Machine-learning estimates, not calculations

Within surrogate HSE06, I on N's site next to interstitial Cu in wurtzite GaN is found to have a Fermi-level-dependent binding energy at the conduction band's bottom of 0.98 eV.

Within ML-estimated HSE06, B substituting for N paired with substitutional F on the N sublattice in h-BN (space group P63/mmc) (remark: shallow levels aren't counted) is found to have a transition level above valence band (+1/0) of 2.44 eV.

A complex of oxygen at a nitrogen site and oxygen replacing a nitrogen atom in wurtzite AlN was studied in surrogate HSE06 (remark: shallow levels aren't counted), where its 0/-2 thermodynamic level (from VBM) equals 5.57 eV.

Within surrogate HSE06, a nearest-neighbor pair of interstitial N and Cl at an O site in α-Al2O3 (space group R-3c) is found to have a binding energy at E_F = the conduction band's bottom of 0.45 eV.

An extra Ni atom between lattice sites directly beside the As_F substitutional defect in fluorite CaF2 was studied in ML-estimated HSE06, where its defect-pair binding energy for As_F(-2) + Ni_i(0) → As_F–Ni_i(-2) equals 1.12 eV.

Within estimated HSE06, the Be_Hf-Re_Si pair in zircon-type HfSiO4 is found to have a neutral binding energy of 6.79 eV.

Within ML-HSE06, lanthanum replacing a zirconium atom next to lutetium substituting for zirconium in monoclinic ZrO2 (space group P21/c) (remark: shallow levels aren't counted) is found to have a E(+1/0) − E_VBM of 0.48 eV.

Within surrogate HSE06, the Li_Sn-S_O complex in α-SnO is found to have an energy gain upon Li_Sn(-1) + S_O(0) → Li_Sn–S_O(-1) of 0.19 eV.

Interstitial Co next to interstitial O in germanium was studied in surrogate HSE06, where its binding energy (positive if they attract) (between neutral defects) equals 0.35 eV.

The Fe_Al-K_i complex in rhombohedral LaAlO3 (space group R-3c) was studied in surrogate HSE06 (remark: shallow levels aren't counted), where its position of the +3/+2 level above the VBM equals 0.28 eV.

The C interstitial with charge 0 in Si3N4 (β-phase) was studied in estimated r2SCAN, where its hopping barrier for long-range diffusion equals 1.11 eV.

Within estimated HSE06, Li at an interstitial site and the Ga_i defect on neighbouring sites in β-Ga2O3 (space group C2/m) is found to have an energy lowering upon pairing, Ga_i(+1) + Li_i(+1) → Ga_i–Li_i(+2) of -0.13 eV.

F on O's site next to interstitial Cu in α-quartz SiO2 was studied in ML-estimated HSE06, where its binding energy (positive if they attract) (F_O(+1) + Cu_i(+2) → F_O–Cu_i(+3)) equals -1.83 eV.

A nearest-neighbor pair of a vacant Si site and Al substituting for Si in diamond cubic Si was studied in ML-predicted HSE06, where its binding energy (Fermi level at the valence band's top) equals 1.73 eV.

In on the Ge site next to Zn on the Ge site in alpha-quartz GeO2 was studied in surrogate HSE06 (remark: shallow levels aren't counted), where its position of the +1/0 level above the VBM equals 0.73 eV.

Within ML-predicted HSE06, substitutional P on the O site and Mg on the Hf sublattice side by side in monoclinic HfO2 (remark: shallow levels aren't counted) is found to have a transition level above valence band (-1/-3) of 3.24 eV.